Q: What does ML-HSE06 on a learned potential's paths give for Zn migration by the vacancy mechanism in ZnO in P4/nmm (charge: 2, path: the easiest)?
A: The activation barrier for hopping is 0.58 eV.

Q: What does ML-r²SCAN on a learned potential's paths give for V(Cd) migration in CdSnO₃ in Imma (ion charge: 2, path: the easiest)?
A: The activation barrier for hopping is 1.91 eV.

Task: estimate the ML-r²SCAN on a learned potential's paths result for magnesium interstitial migration in double perovskite La₂MgGeO₆ (ion charge: 2, path: the easiest).
Answer: activation barrier for hopping 0.27 eV

Q: What does ML-HSE06 on a learned potential's paths give for Mg migration by the interstitial mechanism in Mg4Te3Se in P-43m (charge: 2, path: the easiest)?
A: The activation barrier for hopping is 0.79 eV.

Task: estimate the ML-r²SCAN on a learned potential's paths result for V(Cr) migration in FeCr₂ in P6/mmm (path: the easiest).
Answer: activation barrier for hopping 1.12 eV

Q: What does ML-r²SCAN on a learned potential's paths give for V(Ir) migration in YIrCu in Imma (path: the easiest)?
A: The activation barrier for hopping is 1.82 eV.

Q: What does ML-HSE06 on a learned potential's paths give for oxygen interstitial migration in MgLa₂O₄ in Pnma (ion charge: -2, path: the easiest)?
A: The activation barrier for hopping is 0.95 eV.

Q: What does ML-r²SCAN on a learned potential's paths give for V(F) migration in AgMg₂F₅ in Cmcm (ion charge: -1, path: the easiest)?
A: The activation barrier for hopping is 0.39 eV.

Task: estimate the ML-HSE06 on a learned potential's paths result for Li migration by the vacancy mechanism in Li3TaO4 in I-43m (charge: 1, path: the easiest).
Answer: activation barrier for hopping 0.47 eV

Task: estimate the ML-r²SCAN on a learned potential's paths result for F migration by the vacancy mechanism in HfNF in I41md (charge: -1, path: the easiest).
Answer: activation barrier for hopping 0.88 eV

Q: What does ML-r²SCAN on a learned potential's paths give for magnesium interstitial migration in MgMn₄O₉ in Pmmn (ion charge: 2, path: the easiest)?
A: The activation barrier for hopping is 1.31 eV.

Task: estimate the ML-r²SCAN on a learned potential's paths result for Sc migration by the vacancy mechanism in ScGa3P4 in Cm (charge: 3, path: the easiest).
Answer: activation barrier for hopping 1.12 eV

Q: What does ML-r²SCAN on a learned potential's paths give for rubidium interstitial migration in Rb₂PtSb₂ in Cmcm (path: the easiest)?
A: The activation barrier for hopping is 0.20 eV.

Q: What does ML-HSE06 on a learned potential's paths give for V(Se) migration in Zn₃TeSe₂ in Cc (ion charge: 2, path: the easiest)?
A: The activation barrier for hopping is 1.57 eV.

Q: What does ML-r²SCAN on a learned potential's paths give for V(P) migration in AlGaP₂ in Pmmm (ion charge: -3, path: the easiest)?
A: The activation barrier for hopping is 1.63 eV.

Task: estimate the ML-r²SCAN on a learned potential's paths result for Co migration by the vacancy mechanism in Y3CoB7 in Cmcm (path: the easiest).
Answer: activation barrier for hopping 3.28 eV

Task: estimate the ML-r²SCAN on a learned potential's paths result for V(O) migration in Sc₂GaSb₂O₈ in Pc (ion charge: -2, path: the easiest).
Answer: activation barrier for hopping 0.74 eV

Q: What does ML-r²SCAN on a learned potential's paths give for V(Mg) migration in Mg₃Au₂ in R-3 (path: the easiest)?
A: The activation barrier for hopping is 0.61 eV.

Task: estimate the ML-r²SCAN on a learned potential's paths result for V(Ca) migration in Ca₂Se₂O₇ in Imma (ion charge: 2, path: the easiest).
Answer: activation barrier for hopping 1.23 eV

Q: What does ML-r²SCAN on a learned potential's paths give for Zn migration by the vacancy mechanism in La2NiZn3 in Pmm2 (path: the easiest)?
A: The activation barrier for hopping is 0.59 eV.

Task: estimate the ML-r²SCAN+rVV10 on a learned potential's paths result for V(Sr) migration in SrS₂ in I4/mcm (ion charge: 2, path: the easiest).
Answer: activation barrier for hopping 1.06 eV

Q: What does ML-HSE06 on a learned potential's paths give for phosphorus interstitial migration in V(PO₄)(OH) in P-1 (ion charge: 1, path: the easiest)?
A: The activation barrier for hopping is 1.16 eV.

Task: estimate the ML-HSE06 on a learned potential's paths result for hydrogen interstitial migration in CsK₇Be₇H₅₃Os₇Rh in Cc (ion charge: 1, path: the easiest).
Answer: activation barrier for hopping 0.66 eV

Task: estimate the ML-HSE06 on a learned potential's paths result for Pt migration by the interstitial mechanism in LaNb2AgPt6 in Cc (charge: -2, path: the easiest).
Answer: activation barrier for hopping 0.86 eV

Q: What does ML-HSE06 on a learned potential's paths give for V(Ra) migration in Ra₄PtO₆ in R-3c (ion charge: 2, path: the easiest)?
A: The activation barrier for hopping is 1.26 eV.

Task: estimate the ML-HSE06 on a learned potential's paths result for V(Cd) migration in Hg₂Cd₃SeTe₄ in I-4m2 (ion charge: 2, path: the easiest).
Answer: activation barrier for hopping 0.96 eV

Task: estimate the ML-HSE06 on a learned potential's paths result for gadolinium interstitial migration in Gd₄Mo₃IrO₁₈ in Amm2 (ion charge: 2, path: the easiest).
Answer: activation barrier for hopping 1.06 eV

Q: What does ML-r²SCAN on a learned potential's paths give for O migration by the vacancy mechanism in LaTaO4 in P2/c (charge: -2, path: the easiest)?
A: The activation barrier for hopping is 0.85 eV.

Q: What does ML-HSE06 on a learned potential's paths give for V(Cu) migration in o-CsCu₅S₃ (ion charge: 3, path: the easiest)?
A: The activation barrier for hopping is 0.49 eV.

Task: estimate the ML-HSE06 on a learned potential's paths result for Ni migration by the vacancy mechanism in Sr2NiO3 in C2/c (charge: 2, path: the easiest).
Answer: activation barrier for hopping 2.15 eV

Task: estimate the ML-r²SCAN on a learned potential's paths result for iron interstitial migration in V₃Fe₅ in Im-3m (path: the easiest).
Answer: activation barrier for hopping 0.35 eV

Q: What does ML-r²SCAN on a learned potential's paths give for V(Fe) migration in Fe₁₂Si₅C₁₃ in P6₃mc (ion charge: 3, path: the easiest)?
A: The activation barrier for hopping is 2.13 eV.